Estimated by a model fitted to DFT

* Ccce AuSn4(110) on Cc Cu2SiSe3(010): ML-predicted r2SCAN+rVV10 (remark: this method failed a lab check: work of separation) work of separation per unit area 0.67 J/m^2
* Cmc21 BaMgF4(010) on Fm-3m Li2Se(110): ML-predicted r2SCAN+rVV10 work of separation per unit area 0.88 J/m^2
* R-3m Sb(0001)/I4/mcm Ir3Si(110) interface: ML-predicted r2SCAN+rVV10 work of separation per unit area 2.8 J/m^2
* Pnma Ca2GeO4(010)/Pnnm RuP2(001) interface: ML-predicted r2SCAN+rVV10 work of separation per unit area 1.39 J/m^2
* Pm-3m YbPd(110)/R-3m LiPb(10-11) interface: ML-predicted r2SCAN+rVV10 work of separation per unit area 1.48 J/m^2
* P63mc PbI2(0001) [4H polytype]/Pnma YCuS2(100) interface: ML-predicted r2SCAN+rVV10 work of separation per unit area 0.25 J/m^2
* P63/mmc Ru(0001) on P63/mmc Mo2GaC(10-10): ML-predicted r2SCAN+rVV10 work of separation per unit area 2.89 J/m^2
* I4/mmm Hf3Te2(001)/Pnnm RuAs2(010) interface: ML-predicted r2SCAN+rVV10 (remark: this method failed a lab check: work of separation) work of separation per unit area 0.41 J/m^2
* Pm-3m SrHg(110)/I4/mmm In(001) interface: ML-predicted r2SCAN+rVV10 work of separation per unit area 1.35 J/m^2
* Pnma CoB(110)/Im-3m Fe(100) interface: ML-predicted r2SCAN+rVV10 work of separation per unit area 4.56 J/m^2
* Pm-3m CuAu3(111)/Pm-3m BaSnO3(100) interface: ML-predicted r2SCAN+rVV10 (remark: this method failed a lab check: work of separation) work of separation per unit area 1.28 J/m^2
* Fm-3m Co2MnSn(111)/Im-3m Ta(110) interface: ML-predicted r2SCAN+rVV10 work of separation per unit area 4.96 J/m^2